Surrogate-model predictions for materials that may not exist:

When LiRhO2 (space group R-3m) is calculated with ML-HSE06, the sub-gap reflectivity R is 0.159.
We ran ML-HSE06 on magnesium beryllium tantalum oxide (Mg2BeTa2O8) (space group C2/c, #15) and found that its sub-gap reflectivity R is 0.097.
When O17P3Pb2V3 (space group P21, #4) is calculated with ML-r²SCAN, the sub-gap reflectivity R is 0.121.
When ordered Zn0.5Mg0.5Fe2S4 (space group R3m, #160) is calculated with ML-HSE06, the sub-gap reflectivity R is 0.252.
When BrCaO2Pu (space group Aea2, #41) is calculated with ML-r2SCAN+U and HSE06, the sub-gap reflectivity R is 0.102.
When O2PbSeSn (space group Pmn21, #31) is calculated with ML-HSE06, the sub-gap reflectivity R is 0.190.
When magnesium tungsten nitride (MgWN2) (space group P3m1, #156) is calculated with ML-HSE06, the sub-gap reflectivity R is 0.274.
When K2Na3U2Pb6I27 (space group P-3m1) is calculated with ML-r2SCAN and r2SCAN+rVV10, the sub-gap reflectivity R is 0.129.
When MgO6PSc2 (space group P2, #3) is calculated with ML-r2SCAN+U and HSE06, the sub-gap reflectivity R is 0.093.
When Ba2O8TeV2 (space group P-1, #2) is calculated with ML-r2SCAN+U and HSE06, the sub-gap reflectivity R is 0.099.
When BaPbSiO4 (space group P212121) is calculated with ML-r²SCAN, the sub-gap reflectivity R is 0.102.
When BaGe3Pt6Se12Sr2 (space group P-4m2, #115) is calculated with ML-HSE06, the sub-gap reflectivity R is 0.256.
When sodium zirconium oxide (NaZrO2) (space group C2/m, #12) is calculated with ML-r²SCAN, the sub-gap reflectivity R is 0.174.
We ran ML-HSE06 on F6MnS (space group R-3, #148) and found that its sub-gap reflectivity R is 0.0363.
We ran ML-HSE06 on INaOPb (space group Pnma, #62) and found that its sub-gap reflectivity R is 0.123.
We ran ML-r²SCAN on scandium yttrium oxide (Sc4Y2O9) (space group P-3c1, #165) and found that its sub-gap reflectivity R is 0.120.